ML estimates for possibly hypothetical materials (not calculations).

Formula & Space group & Theory & Predicted electronic band gap [eV] \\
\hline
Ag$_{3}$Y$_{3}$TeSe$_{8}$ & R$\bar{3}$m & ML-HSE06 & 1.49 \\
NH4Ga4F12 & I-43m & ML-HSE06 & 0.00 \\
zinc pyrovanadate (Zn$_{2}$V$_{2}$O$_{7}$) & P2$_{1}$/c & ML-HSE06 & 4.28 \\
AlNiSr$_{2}$O$_{4}$F & P4/mbm & ML-HSEsol & 4.04 \\
PtCoMnLi$_{2}$O$_{7}$ & P$\bar{1}$ & ML-HSE06 & 1.62 \\
C7H7BrOS & P212121 & ML-HSE06+D3 & 4.35 \\
KInC$_{4}$N$_{4}$ & I4$_{1}$/a & an ML model of an optimally tuned hybrid with spin-orbit coupling & 9.63 \\
Sn$_{4}$SrMn$_{3}$O$_{12}$ & Pmmm & ML-HSE06 & 1.67 \\
W$_{2}$NaO$_{4}$I$_{4}$Cl & Cc & ML-HSE06 & 0.90 \\
MoCrGa$_{2}$O$_{6}$ & C2/c & ML-HSE06 & 2.91 \\
C$_{10}$H$_{7}$BF$_{2}$N$_{2}$O$_{2}$ & P$\bar{1}$ & ML-HSE06 & 2.86 \\
SnCu$_{2}$Te$_{2}$O & Cc & ML-HSE06 & 0.26 \\
Mg$_{3}$Zn$_{4}$Si$_{4}$Ir$_{3}$Pd$_{2}$ & Pmma & ML-HSE06 & 0.00 \\
Pd$_{4}$Co$_{4}$InSc$_{3}$F$_{24}$ & C2/c & ML-HSE06 & 2.59 \\
ZnMgSi$_{2}$As$_{4}$ & P$\bar{3}$1c & ML-HSE06 & 0.65 \\
GdTlSe$_{2}$ & P2 & ML-HSE06 with spin-orbit coupling & 1.60 \\